Properties predicted by machine learning for known or invented materials (not first-principles results):

compound	space group	case	theory	remark	result
CaSn2Sr3(110) surface	Ibam	from the bulk band edges	ML-HSE06	-	ionisation energy 2.64 eV
POBrF2	Pnma	(010) surface	ML-r2SCAN+rVV10	-	surface energy 0.10 J m-2
As32Cd7Mg8Si16Sn	I-4	-	ML-r2SCANh	-	predicted bandgap 0.47 eV
F10MoRb4	Cm	Mo-on-F antisite	ML-HSE06	further charges may be stable	(-/0) CTL above the VBM 3.72 eV
Mg-doped Ag at 550 K	-	-	ML-r2SCAN	-	grain-boundary segregation free energy ΔG_seg -0.14 eV
Ga3Pt2	P-3m1	Ga diffusing interstitially, path: the easiest	ML-r2SCAN on a learned potential's paths	-	migration barrier 0.38 eV
Si0.28125Ge0.71875/Si0.40625Ge0.59375 on Ge(001)	-	-	ML-HSE06 + SOC	this method failed a lab check	VBO (Si0.28125Ge0.71875 relative to Si0.40625Ge0.59375) 0.07 eV
bismuth-germanium-tellurium glass (17 at.% Bi, 51 at.% Ge and 32 at.% Te)	-	-	ML-r2SCAN	a learned potential made the glass	static relative permittivity 32.1
C6H10N4	P21/c	-	ML-HSE06	-	predicted bandgap 4.40 eV
P21/c Ba2Bi2O5(100) on P63/mmc Zr2N2S(0001)	-	-	ML-r2SCAN+rVV10 with HSE06 band edges	-	VBO (Ba2Bi2O5 relative to Zr2N2S) -1.12 eV
amorphous Sn66Hf28Ta6 oxide	-	-	ML-r2SCAN+rVV10	a learned potential made the glass	per-atom formation energy -2.36 eV atom⁻¹
PdZn8Zr2	C2/m	-	ML-r2SCAN	-	plasma frequency 3.60 eV
Si-Al-La-O glass (cation ratio Si:Al:La = 51:39:10)	-	-	an ML model of a learned potential	-	mass per unit volume 2.87 g/cc
FePd3Pt3W3Zr2	I4/mmm	-	ML-r2SCAN	-	B0 228 GPa
Hf3NbCo8	P-4m2	(112) surface	ML-r2SCAN	-	work function Φ 4.15 eV
CuPt(100) surface	P4/mmm	-	ML-r2SCAN	-	work function Φ 4.97 eV